To the reader: each result here is what a machine-learned model estimates the named functional would give, not a calculation or measurement. Some random noise has been added.

Next is gold(111) on fluorite-structured strontium fluoride (111) with hydrogen at 10.9 atoms per nm² between them (remark: not checked against measurements), where ML-DFT (r2SCAN) puts the relaxed film-substrate work of separation at 0.16 J m⁻².
With exchange and correlation described by ML-DFT (r2SCAN), the film-substrate work of separation (including relaxation, with the impurity remaining on the surface where it is more stable) for the bismuth(0001)-on-Ta-terminated 211 MAX-structured Ta2AlC(0001) interface carrying sulfur at a dose of 1.1e15 cm^-2 (remark: not checked against measurements) is 0.09 J m⁻².
In ML-DFT (r2SCAN), the interfacial dopant segregation energy associated with niobium at an interstitial site placed at the cadmium-on-germanium(100) interface (remark: an idealized interface) is -1.52 eV.
With the ML-hybrid DFT (HSE06) functional, the interstitial trapping energy (energy before capture minus energy after, neutral charge states throughout) for a vacancy whose nearest neighbours include two Sn in diamond-cubic Ge with interstitial aluminum attached works out to 4.3 eV.
At the ML-hybrid DFT (HSE06) level, the interstitial trapping energy (energy before capture minus energy after, neutral charge states throughout) for an interstitial iron atom added to the Zn4V complex in diamond cubic Si (Fd-3m) is 2.4 eV.
ML-hybrid DFT (HSE06) predicts the binding energy (positive if they attract) (between neutral defects) for Bi on N's site next to Si on N's site in wurtzite GaN (P63mc) to be 1.45 eV.
The binding energy (energy cost of separating the pair) for neutral defects for the boron–bromine complex (B_Ge–Br_Ge) in diamond-cubic germanium, according to ML-hybrid DFT (HSE06), is 1.1 eV.
For one silver atom in an interstitial position at the interface of vanadium nitride on silicon(110) (remark: an idealized interface), we find the ML-DFT (r2SCAN) segregation energy to be -1.0 eV.
Note on a vacancy decorated with one N on adjacent substitutional sites in diamond-cubic Ge (Fd-3m) with an extra boron atom between lattice sites attached: trap binding energy (last interstitial only, all species neutral, positive if trapped) with ML-hybrid DFT (HSE06) is 4.10 eV.
Method: ML-DFT (r2SCAN); property: segregation energy (minimum dopant energy over interface sites minus its energy within the semiconductor); structure: tellurium at a site normally held by Si sitting between the dizirconium silicide film and the silicon(111) surface (remark: an idealized interface); value: -1.48 eV.
Entry for an overlayer of titanium aluminide (101) on anti-CdI2-structured tantalum hemicarbide (01-12) with 5.3e14 atoms/cm² of fluorine at the buried interface (remark: not checked against measurements): ML-DFT (r2SCAN) interfacial work of separation (both surfaces relaxed, impurity retained by the one that binds it more strongly) = 1.4 J m⁻².
